Surrogate-model predictions

Compound, Symmetry, Case, Method, Remark, Result
zinc-blende Si₀.₅Ge₀.₅, -, "N_{Si}-P_{Ge} pair, alloy with ordered site occupancy", ML-HSE06 hybrid DFT, -, binding energy (positive if they attract) (Fermi level at the valence band's top) 0.03 eV
CaF2, Fm-3m, As on Ca's site next to P on F's site, ML-estimated HSE06 hybrid DFT, -, binding energy (positive if they attract) (As_Ca(+1) + P_F(+1) → As_Ca–P_F(+2)) 2.65 eV
alpha-quartz GeO2, P3121, N on O's site next to Zr on Ge's site, estimated HSE06 hybrid DFT, -, binding energy (positive if they attract) (N_O(+2) + Zr_Ge(+1) + h⁺ → N_O–Zr_Ge(+4)) 1.19 eV
bixbyite In2O3, Ia-3, N on O's site next to Ti on In's site, surrogate HSE06 hybrid DFT, -, binding energy (positive if they attract) (Fermi level at the conduction band's bottom) 0.55 eV
alpha-quartz silicon(IV) oxide, -, Hf_{Si}-S_{O} pair, ML-HSE06 hybrid DFT, -, binding energy (positive if they attract) (Hf_Si(0) + S_O(0) → Hf_Si–S_O(0)) 0.08 eV
beta-gallium sesquioxide, "C2/m, no. 12", V_{Ga}-V_{Ga} pair, estimated HSE06 hybrid DFT, shallow levels aren't counted, transition level above valence band (-3/-4) 2.5 eV
3C-carborundum, "F4̄3m, no. 216", "migration of the Ti interstitial, neutral", ML-predicted r2SCAN meta-GGA, -, migration barrier 2.07 eV
ZB gallium monoarsenide, -, Ag_{Ga}-P_{Ga} pair, ML-predicted HSE06 hybrid DFT, shallow levels aren't counted, transition level below conduction band (0/-1) 0 eV
ordered Hf₀.₅Zr₀.₅O₂, "Pc, no. 7", "Coᵢ-Hᵢ pair, alloy with ordered site occupancy", ML-HSE06 hybrid DFT, -, binding energy (positive if they attract) (Fermi level at the host's own trapped hole's level) -0.77 eV
w-aluminium nitride, -, Ag_{Al}-Ta_{Al} pair, surrogate HSE06 hybrid DFT, -, binding energy (positive if they attract) (Ag_Al(-2) + Ta_Al(+1) → Ag_Al–Ta_Al(-1)) 1.31 eV
α-Al2O3, R-3c, Sc on Al's site next to interstitial H, ML-estimated HSE06 hybrid DFT, -, binding energy (positive if they attract) (Sc_Al(0) + H_i(+1) → Sc_Al–H_i(+1)) 0.25 eV
zinc-blende aluminium arsenide, -, Ba_{Al}-C_{As} pair, estimated HSE06 hybrid DFT, -, binding energy (positive if they attract) (Ba_Al(-1) + C_As(-1) → Ba_Al–C_As(-2)) 0.02 eV
monoclinic hafnium(IV) oxide, "P2₁/c, no. 14", As_{O}-Mn_{Hf} pair, estimated HSE06 hybrid DFT, shallow levels aren't counted, transition level below conduction band (+7/+6) 5.59 eV
hexagonal lanthanum sesquioxide, -, Y_{La}-Mnᵢ pair, surrogate HSE06 hybrid DFT, shallow levels aren't counted, transition level below conduction band (+2/+1) 2.55 eV
sphalerite zinc monoselenide, -, V_{Zn}-Feᵢ pair, ML-predicted HSE06 hybrid DFT, -, binding energy (positive if they attract) (v_Zn(-2) + Fe_i(+1) → v_Zn–Fe_i(-1)) 1.46 eV
bixbyite yttrium sesquioxide, -, Ga_{Y}-Mg_{Y} pair, ML-estimated HSE06 hybrid DFT, shallow levels aren't counted, transition level above valence band (+1/0) 1.07 eV
diamond cubic elemental silicon, -, Se_{Si}-Feᵢ pair, ML-estimated HSE06 hybrid DFT, shallow levels aren't counted, transition level above valence band (+2/+1) 0.47 eV
zinc-blende gallium monophosphide, "F4̄3m, no. 216", "migration of the Ru interstitial, neutral", ML-estimated r2SCAN meta-GGA, -, migration barrier 0.96 eV
cubic scandium sesquioxide, "Ia3̄, no. 206", Ga_{Sc}-Lu_{Sc} pair, ML-estimated HSE06 hybrid DFT, -, binding energy (positive if they attract) (Ga_Sc(0) + Lu_Sc(0) → Ga_Sc–Lu_Sc(0)) 0.08 eV
2H-WSe2, P63/mmc, Ga on W's site next to interstitial Cl, ML-HSE06 hybrid DFT, -, binding energy (positive if they attract) (Ga_W(-2) + Cl_i(0) → Ga_W–Cl_i(-2)) 1.49 eV
cassiterite (tin(IV) oxide), -, Si_{O}-Ti_{Sn} pair, estimated HSE06 hybrid DFT, -, binding energy (positive if they attract) (Fermi level at the valence band's top) 1.02 eV
ceria (ceric oxide), -, Y_{Ce}-Nᵢ pair, ML-estimated HSE06 hybrid DFT, -, binding energy (positive if they attract) (Y_Ce(-1) + N_i(0) → Y_Ce–N_i(-1)) 0.41 eV
monoclinic ZrO2, P21/c, In on Zr's site next to Nb on Zr's site, ML-estimated HSE06 hybrid DFT, shallow levels aren't counted, transition level below conduction band (-1/-2) 0.58 eV
zinc-blende ZnTe, "F4̄3m, no. 216", "migration of the C interstitial, -2 charge state", ML-HSE06 hybrid DFT, -, migration barrier 0.97 eV
zinc-blende boron monoarsenide, "F4̄3m, no. 216", "migration of the Cr interstitial, +1 charge state", surrogate HSE06 hybrid DFT, -, migration barrier 1.97 eV
germanium-I, -, Zn_{Ge}-V_{Ge} pair, ML-HSE06 hybrid DFT, shallow levels aren't counted, transition level above valence band (-2/-3) 0.64 eV
CuAu-I ordered In₀.₅Ga₀.₅As, -, "Al_{Ga}-Nᵢ pair, alloy with ordered site occupancy", ML-predicted HSE06 hybrid DFT, -, binding energy (positive if they attract) (between neutral defects) 0.35 eV
zincite (zinc monoxide), -, Ba_{Zn}-V_{Zn} pair, ML-predicted HSE06 hybrid DFT, -, binding energy (positive if they attract) (Ba_Zn(0) + v_Zn(0) → Ba_Zn–v_Zn(0)) 1.43 eV
wurtzite beryllium monoxide, "P6₃mc, no. 186", Se_{O}-Liᵢ pair, ML-predicted HSE06 hybrid DFT, shallow levels aren't counted, transition level above valence band (+2/+1) 1.06 eV
wurtzite GaN, P63mc, Cl on N's site next to Mg on Ga's site, ML-estimated HSE06 hybrid DFT, -, binding energy (positive if they attract) (Fermi level at the valence band's top) 1.24 eV
cuprite (red copper oxide), -, Be_{Cu}-Fe_{Cu} pair, estimated HSE06 hybrid DFT, -, binding energy (positive if they attract) (Be_Cu(+1) + Fe_Cu(0) → Be_Cu–Fe_Cu(+1)) 0.19 eV
magnesium monoxide, "Fm3̄m, no. 225", P_{Mg}-Sr_{Mg} pair, estimated HSE06 hybrid DFT, shallow levels aren't counted, transition level above valence band (+3/+1) 2.91 eV